Estimated by a model fitted to DFT

I4/mmm Ba2ZnN2 (001) on top of I-42d ZnSnP2 (110) by estimated r2SCAN+rVV10 => work of separation 0.95 J/m²
P-6m2 MoP (0001) on top of R-3m NaInSe2 (10-14) by estimated r2SCAN+rVV10 (remark: this method failed a lab check: work of separation) => work of separation 2.5 J/m²
Pm-3m NbO (100) on top of Fd-3m LaPt2 (100) by estimated r2SCAN+rVV10 => work of separation 3.03 J/m²
Pbcn Rh2O3(010) on Fm-3m LiCl(100) by estimated r2SCAN+rVV10 => work of separation 0.78 J/m²
P63/m Si3N4(11-20) on P63/mmc Al5C3N(0001) by estimated r2SCAN+rVV10 => work of separation 1.11 J/m²
Fm-3m Co2MnAl (100) on top of P-4m2 InGaAs2 (112) [zincblende (110)] by estimated r2SCAN+rVV10 (remark: this method failed a lab check: work of separation) => work of separation 2.24 J/m²
Cmcm NbB (010) on top of P4/mmm CuAu (001) by estimated r2SCAN+rVV10 => work of separation 4.28 J/m²
Fm-3m PtSn2 (110) on top of P-3m1 SrMg2N2 (0001) by estimated r2SCAN+rVV10 (remark: this method failed a lab check: work of separation) => work of separation 1.01 J/m²
P6/mmm HfB2(10-11) on Fm-3m Pd(100) by estimated r2SCAN+rVV10 => work of separation 4.38 J/m²
P4/mmm CoPt (100) on top of Fm-3m NiSi2 (111) by estimated r2SCAN+rVV10 => work of separation 3.7 J/m²
Cu (001) on top of GeO2 (110) (rutile structure) by estimated r2SCAN+rVV10 (remark: this method failed a lab check: a work of adhesion's change between two substrates) => work of separation 1.48 J/m²
P212121 ZnO2H2(001) on P2/c ScTaO4(010) by estimated r2SCAN+rVV10 => work of separation 1.65 J/m²
Im-3m Na (111) on top of R-3 CrGeTe3 (0001) by estimated r2SCAN+rVV10 (remark: this method failed a lab check: work of separation) => work of separation 0.63 J/m²
Fm-3m Au (100) on top of P63/mmc Ti3SiC2 (0001) by estimated r2SCAN+rVV10 => work of separation 4.44 J/m²
P63/m Nb3S4 (11-20) on top of Pnma IrGe (001) by estimated r2SCAN+rVV10 => work of separation 1.45 J/m²
R-3m Bi2GeTe4 (0001) on top of F-43m ZnS (111)B by estimated r2SCAN+rVV10 => work of separation 0.35 J/m²
Fm-3m Al (111) on top of Fm-3m LuS (100) by estimated r2SCAN+rVV10 => work of separation 1.3 J/m²
P213 CoSi(100) on P63/mmc Tm(0001) by estimated r2SCAN+rVV10 => work of separation 3.96 J/m²
Pnma GeS (100) on top of R-3m RbNdSe2 (10-14) by estimated r2SCAN+rVV10 => work of separation 0.43 J/m²
R-3m Bi2Se3(0001) on R-3 ZnGeO3(0001) by estimated r2SCAN+rVV10 => work of separation 0.38 J/m²
P63/mmc InSe (0001) on top of I4/mcm KN3 (100) by estimated r2SCAN+rVV10 => work of separation 0.22 J/m²
P6/mmm SrPd5(0001) on R-3c Zr3O(0001) by estimated r2SCAN+rVV10 => work of separation 4.82 J/m²
Pm-3m KTaO3 (110) on top of Fd-3m C (110) by estimated r2SCAN+rVV10 => work of separation 1.32 J/m²
P-3m1 Pr2O2S (0001) on top of P-43n Ag3PO4 (110) by estimated r2SCAN+rVV10 => work of separation 1 J/m²
Pm-3n Mo3Ga (100) on top of Im-3m Nb (100) by estimated r2SCAN+rVV10 => work of separation 4.71 J/m²
P21/c Sr2B2O5 (001) on top of Pnma BaCu2S2 (100) by estimated r2SCAN+rVV10 => work of separation 1.16 J/m²
Pnma Ni2Si (001) on top of Ibam V6Si5 (010) by estimated r2SCAN+rVV10 => work of separation 4.47 J/m²
Fm-3m BaF2 (111) on top of P63mc ZnS (0001)A by estimated r2SCAN+rVV10 => work of separation 0.58 J/m²
Fd-3m NdPt2(110) on I4/m Nb5Se4(100) by estimated r2SCAN+rVV10 => work of separation 1.38 J/m²
P21/m TaSe3 (001) on top of R-3c AlF3 (11-20) by estimated r2SCAN+rVV10 (remark: this method failed a lab check: work of separation) => work of separation 0.19 J/m²
Im-3m Mo (100) on top of P6/mmm LaCu2 (10-10) by estimated r2SCAN+rVV10 => work of separation 3.77 J/m²
Cmcm Sr2Ta2O7 (010) on top of Ia-3 La2O3 (110) by estimated r2SCAN+rVV10 => work of separation 1.59 J/m²